Surrogate-model predictions

When a cubic Fe (110)/orthorhombic PdSi (011) stack is calculated with surrogate r2SCAN+rVV10, the interfacial work of separation is 3.34 J/m².
We ran surrogate r2SCAN+rVV10 on a β-W (110)/β′-TaRu (101) stack and found that its interfacial work of separation is 5.18 J/m².
We ran surrogate r2SCAN+rVV10 on P63/mmc Tb(0001) on 6H SiC(0001)A (remark: this method failed a lab check: work of separation) and found that its interfacial work of separation is 4.62 J/m².
When Pd (111) in contact with MgF2 (110) is calculated with surrogate r2SCAN+rVV10 (remark: this method failed a lab check: a work of adhesion's change between two substrates), the interfacial work of separation is 0.64 J/m².